formula  symmetry  theory  result
C21H14BrPN2  #2  ML-r2SCAN + spin-orbit coupling  r2SCAN+SOC band gap 2.96 eV
Ge2 O6 Sn1 Zn1  #2  ML-HSE06  bandgap calculated with spin–orbit coupling (SOC) 3.17 eV
perovskite YScO3  -  ML-DD-r2SCANH with spin-orbit coupling  difference between the lowest direct and fundamental band gaps (E_dir − Eg) in DD-r2SCANH 0.010 eV
Au3 Ru1 Sb4  #71  ML-r²SCAN  electrical resistivity times electron mean free path (ρ·λ) for transport along the best axis 13.0 ×10⁻¹⁶ Ω m²
Mg2Zr9Zn2Pd3  Cmc21  ML-r²SCAN  Im ε_inter at ħω = 2 eV 22.7
Ag1 Ba6 Ir1 Pt2  #146  ML-r²SCAN  spin polarization at the Fermi level -10 %
KCa2YTe4  Cmmm  ML-r2SCAN+rVV10 and r2SCAN  polaron binding energy for holes 34 meV
Cr1 Se3 Ta1  #12  ML-r2SCAN+rVV10  elastic tensor component C66 23.1 GPa
Mo8 Ta1 V2  #12  ML-r²SCAN  reflectivity at 633 nm 60.2 %
Mg1 Mo2 N1 Ni1  #8  ML-r²SCAN  Im ε_inter at ħω = 1 eV 34.1
Ni2 P4 Sr1  #70  ML-r²SCAN  reflectivity at 450 nm 39.5 %
B4 Be5 Mg2  #216  ML-r²SCAN  Debye temperature θD 1032 K
Fr2KNiF6  I4/mmm  ML-r2SCAN+U shifted to the HSE06 gap  E_onset (direct absorption, α = 1/μm) 3.42 eV
Li2 Te3(210)  #62  ML-r2SCAN+rVV10  mean in-plane tensile surface stress 0.19 N/m
Ag3 Fe4 Mg2  #12  ML-r²SCAN  volume-specific absorption cross-section σ_abs/V of a small sphere in H₂O (700–1350 nm) 4.75 μm²/μm³
K1 La1 Se4  #125  ML-r2SCAN+rVV10  average sound speed v_avg 2.31 km/s
Bi6 Ir1 Zr2  #12  ML-r2SCAN+rVV10  average imaginary part of the interband relative permittivity (800–2500 nm) 38.1
Ta2Pd2GaSn  I-42d  ML-r²SCAN  hole effective mass including the polaron correction 1.28 m₀
P3 Ru5 Ti1  #11  ML-r²SCAN  theoretical density 8.82 g/cm^3
SrNiSb3  Pbcm  ML-r²SCAN  highest plasma frequency ωp in any direction 4.17 eV
Al1 F6 Y1 Zn1  #149  ML-r2SCAN+U  frequency of the highest longitudinal optical (LO) mode at the Γ point 623 cm-1
KSrCl3  Pnma  ML-r2SCAN+rVV10  DOS-weighted average phonon frequency ωav 123 cm-1
Ag4 Cr1 Sc5  #123  ML-r²SCAN  dip reflectivity R_dip 35.6 %
Ba3 O12 Ti3 W1 Zr1  #164  ML-r2SCAN+U  elastic tensor component C44 99.0 GPa